1. P-3m1 CaO2H2(0001) on P4/nmm LaOCl(001): ML-r²SCAN+rVV10 with HSE06 band edges valence-band offset (CaO2H2 minus LaOCl) 1.9 eV
2. CoF2(100) [P4_2/mnm]/BiVO4(010) [C2/c]: ML-r²SCAN+rVV10 with HSE06 band edges valence-band offset (CoF2 minus BiVO4) 0.2 eV
3. La2TiO5(100) [Pnma]/BaTiO3(100) [Amm2]: ML-r²SCAN+rVV10 with HSE06 band edges valence-band offset (La2TiO5 minus BaTiO3) 0.1 eV
4. CeO2(111) [Fm-3m]/PbTe(100) [Fm-3m]: ML-r²SCAN+rVV10 with HSE06 band edges valence-band offset (CeO2 minus PbTe) -2.8 eV
5. TcP3(100) [Pnma]/Ag2BaSnSe4(010) [I222]: ML-r²SCAN+rVV10 with HSE06 band edges valence-band offset (TcP3 minus Ag2BaSnSe4) -0.6 eV
6. SrBi2Ta2O9(100) [Cmc2_1]/AlInN2(100) [Pmc2_1] [wurtzite (11-20)]: ML-r²SCAN+rVV10 with HSE06 band edges valence-band offset (SrBi2Ta2O9 minus AlInN2) -1.0 eV
7. Fd-3m Ge(110) on P63/mmc BaAgP(11-20), fit 2: ML-r²SCAN+rVV10 with HSE06 band edges valence-band offset (Ge minus BaAgP) 0.4 eV
8. LiH(100) [Fm-3m]/La2Si2O7(001) [P2_1/c]: ML-r²SCAN+rVV10 with HSE06 band edges valence-band offset (LiH minus La2Si2O7) 2.5 eV
9. Pm-3m CsBr(110) on Pnnm InS(100): ML-r²SCAN+rVV10 with HSE06 band edges valence-band offset (CsBr minus InS) 0.4 eV
10. C2/m As2Te3(001) on P4mm BaTiO3(100), fit 3: ML-r²SCAN+rVV10 with HSE06 band edges valence-band offset (As2Te3 minus BaTiO3) 2.5 eV
11. BeF2(10-11) [P3_121]/CdTe(110) [F-43m]: ML-r²SCAN+rVV10 with HSE06 band edges valence-band offset (BeF2 minus CdTe) -6.3 eV
12. SrNb2O6(101) [P2_1/c]/AlGa3N4(010) [Cm] [wurtzite (11-20)]: ML-r²SCAN+rVV10 with HSE06 band edges valence-band offset (SrNb2O6 minus AlGa3N4) -1.9 eV
13. CaI2(0001) [P-3m1]/PbTiO3(100) [Pm-3m]: ML-r²SCAN+rVV10 with HSE06 band edges valence-band offset (CaI2 minus PbTiO3) -0.8 eV
14. P31c Si3N4(10-10) on P-3m1 ZrSe2(0001): ML-r²SCAN+rVV10 with HSE06 band edges valence-band offset (Si3N4 minus ZrSe2) -0.6 eV
15. Si(100) [Fd-3m]/Lu2WO6(100) [P2/c]: ML-r²SCAN+rVV10 with HSE06 band edges valence-band offset (Si minus Lu2WO6) 3.9 eV
16. MgO(100) [Fm-3m]/K3Sb(10-11) [P6_3/mmc]: ML-r²SCAN+rVV10 with HSE06 band edges valence-band offset (MgO minus K3Sb) -3.3 eV
17. F-43m ZnTe(110) on Pbca HfO2(011): ML-r²SCAN+rVV10 with HSE06 band edges valence-band offset (ZnTe minus HfO2) 3.0 eV
18. Xe(100) [Fm-3m]/Pr2O2Se(0001) [P-3m1]: ML-r²SCAN+rVV10 with HSE06 band edges (remark: 4f levels left out) valence-band offset (Xe minus Pr2O2Se) -3.5 eV
19. AlGaAs2(100) [P-4m2] [zincblende (110)]/Gd3BiO3(100) [C2/m]: ML-r²SCAN+rVV10 with HSE06 band edges (remark: 4f levels left out) valence-band offset (AlGaAs2 minus Gd3BiO3) -1.4 eV
20. Cmcm InBr(110) on Pnma GdScO3(100): ML-r²SCAN+rVV10 with HSE06 band edges (remark: 4f levels left out) valence-band offset (InBr minus GdScO3) 2.7 eV
21. I4/mmm BaO2(110) on Cmcm Ta3N5(001), fit 2: ML-r²SCAN+rVV10 with HSE06 band edges valence-band offset (BaO2 minus Ta3N5) -1.1 eV
22. CuI(110) [F-43m]/GeTe(100) [Fm-3m]: ML-r²SCAN+rVV10 with HSE06 band edges valence-band offset (CuI minus GeTe) -0.7 eV
23. Sr3V2O8(0001) [R-3m]/GaP(110) [F-43m]: ML-r²SCAN+rVV10 with HSE06 band edges valence-band offset (Sr3V2O8 minus GaP) -1.5 eV
24. P63/mmc LaSeF(0001) on F-43m SiC(110): ML-r²SCAN+rVV10 with HSE06 band edges valence-band offset (LaSeF minus SiC) -0.1 eV
25. La2O3(0001) [P-3m1]/SrIn2P2(0001) [P6_3/mmc]: ML-r²SCAN+rVV10 with HSE06 band edges valence-band offset (La2O3 minus SrIn2P2) -2.9 eV
26. LiRhO2(0001) [R-3m]/Ba3P2O8(0001) [R-3m]: ML-r²SCAN+rVV10 with HSE06 band edges valence-band offset (LiRhO2 minus Ba3P2O8) 1.7 eV
27. AgI(110) [F-43m]/WSe2(0001) [P6_3/mmc], fit 2: ML-r²SCAN+rVV10 with HSE06 band edges valence-band offset (AgI minus WSe2) -0.9 eV
28. ZrO2(11-1) [P2_1/c]/SiC(110) [F-43m]: ML-r²SCAN+rVV10 with HSE06 band edges valence-band offset (ZrO2 minus SiC) -2.1 eV
29. KPrTe2(10-14) [R-3m]/FeSe2(001) [Pnnm]: ML-r²SCAN+rVV10 with HSE06 band edges (remark: 4f levels left out) valence-band offset (KPrTe2 minus FeSe2) 0.0 eV
30. Fm-3m PbTe(111) on C2/m Gd3BiO3(001): ML-r²SCAN+rVV10 with HSE06 band edges (remark: 4f levels left out) valence-band offset (PbTe minus Gd3BiO3) -1.5 eV
31. R3m BaTiO3(11-20) on R-3m KErTe2(10-11): ML-r²SCAN+rVV10 with HSE06 band edges (remark: 4f levels left out) valence-band offset (BaTiO3 minus KErTe2) -3.0 eV
32. P4/nmm BaHfN2(001) on C2/m Al2O3(100): ML-r²SCAN+rVV10 with HSE06 band edges valence-band offset (BaHfN2 minus Al2O3) 3.1 eV